Properties predicted by machine learning for possibly hypothetical materials.

ML-HSE06 + spin-orbit coupling run on SiGe (Ge content 90.625%)/AlAsP (P content 68.75%) heterojunction, strained to GaAs (001) (remark: this method failed a lab check) finished: valence band offset E_v(Si0.09375Ge0.90625) − E_v(AlAs0.3125P0.6875) = 1.38 eV
ML-HSE06 + spin-orbit coupling run on Hg0.625Zn0.3125Mg0.0625Te/cadmium telluride heterojunction, strained to In0.625Ga0.375Sb (001) (remark: this method failed a lab check) finished: valence band offset E_v(Hg0.625Zn0.3125Mg0.0625Te) − E_v(CdTe) = 0.24 eV
ML-HSE06 + spin-orbit coupling run on In0.375Ga0.625As0.375Sb0.625/InAlSb (In content 12.5%) heterojunction, strained to GaSb (110) (remark: this method failed a lab check) finished: valence band offset E_v(In0.375Ga0.625As0.375Sb0.625) − E_v(In0.125Al0.875Sb) = 0.13 eV
ML-HSE06 + spin-orbit coupling run on GaAsP (P content 12.5%)/InAlP (In content 12.5%) heterojunction, strained to GaAs (001) (remark: this method failed a lab check) finished: valence band offset E_v(GaAs0.875P0.125) − E_v(In0.125Al0.875P) = 0.83 eV
ML-HSE06 + spin-orbit coupling run on GaAs0.4375P0.5625/In0.0625Al0.8125Ga0.125As on GaAs(110) (remark: this method failed a lab check) finished: valence band offset E_v(GaAs0.4375P0.5625) − E_v(In0.0625Al0.8125Ga0.125As) = 0.24 eV
ML-HSE06 + spin-orbit coupling run on ZnS0.0625Se0.8125Te0.125/SiGe (Ge content 84.375%) heterojunction, strained to Si0.5Ge0.5 (110) (remark: this method failed a lab check) finished: valence band offset E_v(ZnS0.0625Se0.8125Te0.125) − E_v(Si0.15625Ge0.84375) = -1.19 eV
ML-HSE06 + spin-orbit coupling run on In0.625Ga0.375As0.9375P0.0625/In0.75Ga0.25As0.875Sb0.125 heterojunction, strained to GaP0.25Sb0.75 (110) (remark: this method failed a lab check) finished: valence band offset E_v(In0.625Ga0.375As0.9375P0.0625) − E_v(In0.75Ga0.25As0.875Sb0.125) = -0.24 eV
ML-HSE06 + spin-orbit coupling run on In0.625Al0.3125Ga0.0625Sb/CdMgTe (Cd content 12.5%) heterojunction, strained to In0.8125Ga0.1875Sb (001) (remark: this method failed a lab check) finished: valence band offset E_v(In0.625Al0.3125Ga0.0625Sb) − E_v(Cd0.125Mg0.875Te) = 1.27 eV
ML-HSE06 + spin-orbit coupling run on In0.4375Al0.5625As0.5625Sb0.4375/In0.375Ga0.625As0.9375Sb0.0625 heterojunction, strained to InP (001) (remark: this method failed a lab check) finished: valence band offset E_v(In0.4375Al0.5625As0.5625Sb0.4375) − E_v(In0.375Ga0.625As0.9375Sb0.0625) = 0.14 eV
ML-HSE06 + spin-orbit coupling run on In0.25Al0.125Ga0.625As/InAlP (In content 37.5%) heterojunction, strained to GaAs (110) (remark: this method failed a lab check) finished: valence band offset E_v(In0.25Al0.125Ga0.625As) − E_v(In0.375Al0.625P) = 0.87 eV
ML-HSE06 + spin-orbit coupling run on In0.5Al0.3125Ga0.1875As/SiGe (Ge content 37.5%) heterojunction, strained to Si0.5Ge0.5 (001) (remark: this method failed a lab check) finished: valence band offset E_v(In0.5Al0.3125Ga0.1875As) − E_v(Si0.625Ge0.375) = 0.05 eV
ML-HSE06 + spin-orbit coupling run on aluminum arsenide/InAlAs (In content 50%) heterojunction, strained to Al0.3125Ga0.6875P (001) (remark: this method failed a lab check) finished: valence band offset E_v(AlAs) − E_v(In0.5Al0.5As) = -0.46 eV
ML-HSE06 + spin-orbit coupling run on CdTe/Hg0.375Cd0.625S0.3125Te0.6875 on ZnTe(001) (remark: this method failed a lab check) finished: valence band offset E_v(CdTe) − E_v(Hg0.375Cd0.625S0.3125Te0.6875) = 0.12 eV
ML-HSE06 + spin-orbit coupling run on Al0.625Ga0.375As/In0.5Ga0.5As on GaAs(001) (remark: this method failed a lab check) finished: valence band offset E_v(Al0.625Ga0.375As) − E_v(In0.5Ga0.5As) = -0.53 eV
ML-HSE06 + spin-orbit coupling run on In0.125Al0.75Ga0.125N/aluminum nitride heterojunction, strained to GaN (10−10) (remark: this method failed a lab check) finished: valence band offset E_v(In0.125Al0.75Ga0.125N) − E_v(AlN) = 0.24 eV
ML-HSE06 + spin-orbit coupling run on Hg0.25Zn0.625Cd0.125S/AlGaAs (Al content 25%) heterojunction, strained to In0.25Ga0.75As (110) (remark: this method failed a lab check) finished: valence band offset E_v(Hg0.25Zn0.625Cd0.125S) − E_v(Al0.25Ga0.75As) = -1.06 eV
ML-HSE06 + spin-orbit coupling run on Cd0.5Mg0.5S0.6875Te0.3125/Zn0.1875Cd0.8125Se0.375Te0.625 heterojunction, strained to CdS0.125Se0.875 (001) (remark: this method failed a lab check) finished: valence band offset E_v(Cd0.5Mg0.5S0.6875Te0.3125) − E_v(Zn0.1875Cd0.8125Se0.375Te0.625) = -0.64 eV
ML-HSE06 + spin-orbit coupling run on In0.375Al0.4375Ga0.1875As0.5625Sb0.4375/InAlAs (In content 56.25%) heterojunction, strained to GaSb (001) (remark: this method failed a lab check) finished: valence band offset E_v(In0.375Al0.4375Ga0.1875As0.5625Sb0.4375) − E_v(In0.5625Al0.4375As) = 0.25 eV
ML-HSE06 + spin-orbit coupling run on AlPSb (Sb content 93.75%)/SiGe (Ge content 28.125%) heterojunction, strained to Si0.3125Ge0.6875 (001) (remark: this method failed a lab check) finished: valence band offset E_v(AlP0.0625Sb0.9375) − E_v(Si0.71875Ge0.28125) = 0.59 eV
ML-HSE06 + spin-orbit coupling run on AlAsSb (Sb content 43.75%)/InAsP (P content 81.25%) heterojunction, strained to InP (001) (remark: this method failed a lab check) finished: valence band offset E_v(AlAs0.5625Sb0.4375) − E_v(InAs0.1875P0.8125) = 0.27 eV
ML-HSE06 + spin-orbit coupling run on Hg0.5Zn0.3125Mg0.1875Te/CdSTe (Te content 81.25%) heterojunction, strained to CdTe (110) (remark: this method failed a lab check) finished: valence band offset E_v(Hg0.5Zn0.3125Mg0.1875Te) − E_v(CdS0.1875Te0.8125) = 0.23 eV
ML-HSE06 + spin-orbit coupling run on GaAs/Hg0.6875Mg0.3125S on Si0.5Ge0.5(001) (remark: this method failed a lab check) finished: valence band offset E_v(GaAs) − E_v(Hg0.6875Mg0.3125S) = 0.93 eV
ML-HSE06 + spin-orbit coupling run on In0.0625Al0.5625Ga0.375As0.9375P0.0625/InAlAs (In content 62.5%) heterojunction, strained to InP (001) (remark: this method failed a lab check) finished: valence band offset E_v(In0.0625Al0.5625Ga0.375As0.9375P0.0625) − E_v(In0.625Al0.375As) = 0.02 eV
ML-HSE06 + spin-orbit coupling run on silicon/Si0.65625Ge0.25Sn0.09375 heterojunction, strained to Si0.71875Ge0.28125 (001) (remark: this method failed a lab check) finished: valence band offset E_v(Si) − E_v(Si0.65625Ge0.25Sn0.09375) = -0.46 eV